Machine-learning estimates, not calculations

monoclinic ZrO2, nearest-neighbor Sn_Zr–V_O pair; surrogate DFT-HSE06 (remark: shallow levels aren't counted); (2+/0) transition level above the valence band 3.06 eV
AlN, nearest-neighbor In_Al–Li_i pair; ML-estimated DFT-HSE06 (remark: shallow levels aren't counted); (+/-) transition level below the conduction band 0.44 eV
GaN, nearest-neighbor Ag_Ga–F_i pair; ML-DFT-HSE06 (remark: shallow levels aren't counted); (-/2-) double acceptor level above the valence band 1.64 eV
monoclinic HfO2, nearest-neighbor Li_Hf–N_i pair; ML-DFT-HSE06 (remark: shallow levels aren't counted); (-/2-) double acceptor level above the valence band 3 eV